Output of a DFT surrogate for materials that may not exist

Compound & Symmetry & Functional & Remark & Estimated band gap [eV] \\
\hline
CaSnN2 & No. 2 & ML-DD-r²SCANH with spin-orbit coupling & - & 2.68 \\
tetragonal NH$_{4}$In$_{4}$ICl$_{4}$ & No. 81 & ML-DD-RSH-CAM with spin-orbit coupling & - & 2.66 \\
rhombohedral DyOF & - & ML-HSE06+D3 & 4f levels left out & 6.79 \\
monoclinic Li$_{3}$Cr$_{2}$NpS$_{6}$ & No. 12 & ML-HSE06 & - & 1.49 \\